Estimated by a model fitted to DFT

α-Al2O3 in R-3c, Fe on Al's site next to Ga on Al's site by surrogate HSE06 (remark: shallow levels aren't counted) → transition level below conduction band (+1/0) 6.96 eV
bulk 2H-WSe2, Ti_W substitution paired with a selenium vacancy by surrogate HSE06 → E_B (neutral) 0.38 eV